formula & symmetry & system & theory & remark & IP [eV] \\
\hline
cubic WFeGe(1 1 0) surface & F-43m, No. 216 & - & ML-r2SCAN+rVV10 & - & 4.56 \\
cubic BeTm2S4(3 1 0) surface & Fd-3m, No. 227 & - & ML-r²SCAN & 4f levels left out & 5.64 \\
Cs8Po2TeSe & P1 & (1-11) surface & ML-r2SCAN+rVV10 & - & 2.76 \\
monoclinic Ca2Sr3P3H(0 0 1) surface & C2/m, No. 12 & - & ML-r²SCAN & - & 2.94 \\
tetragonal KCu2AsS4(1 1 0) surface & I-42m, No. 121 & - & ML-r2SCAN+rVV10 & - & 4.62 \\
hexagonal Ba4MnIr2O12(10-10) surface & P6_3mc, No. 186 & - & ML-r²SCAN & - & 3.52 \\
monoclinic MgBe2Se3(0 1 0) surface & Cc, No. 9 & - & ML-r²SCAN & - & 6.27 \\
orthorhombic Sr3AlAs3(0 0 1) surface & Cmce, No. 64 & - & ML-r2SCAN+rVV10 & - & 3.52 \\
tetragonal Bi3O2Se3(0 0 1) surface & I4/mmm, No. 139 & - & ML-r2SCAN+rVV10 & - & 4.99 \\
rhombohedral Li2Mn2O3(11-20) surface & R-3m, No. 166 & - & ML-r2SCAN+U & - & 3.65 \\
Li2Mg4Mo3O12 & P-1 & (01-1) surface & ML-r²SCAN & - & 4.16 \\
tetragonal Ba3BO4F(2 1 1) surface & I4/mcm, No. 140 & - & ML-r²SCAN & - & 3.43 \\
monoclinic Mg2Si2As3P(1 0 0) surface & C2, No. 5 & - & ML-r²SCAN & - & 5.18 \\
triclinic CsNbV2O8(0 0 1) surface & P1, No. 1 & - & ML-r²SCAN & - & 6.03 \\
tetragonal manganese selenogallate(1 0 1) surface & I-42m, No. 121 & - & ML-r²SCAN & - & 5.99 \\
monoclinic Ga2GeO5(0 0 1) surface & P2_1/m, No. 11 & - & ML-r²SCAN & - & 8.31 \\